Machine-learning estimates, not calculations

Task: estimate the surrogate HSE06 result for a nearest-neighbor C<sub>Hf</sub>–Co<sub>i</sub> pair in o-hafnium(IV) oxide in Pca2<sub>1</sub>.
Answer: E<sub>bind</sub> for C<sub>Hf</sub><sup>2+</sup> + Co<sub>i</sub><sup>3+</sup> → (C<sub>Hf</sub>-Co<sub>i</sub>)<sup>5+</sup> (energy released on pairing) 1.15 eV

Q: What does ML-predicted HSE06 give for Ge on Si's site next to interstitial Ni in 4H-SiC in P63mc?
A: The E<sub>bind</sub> for neutral defects (energy released on pairing) is 0.08 eV.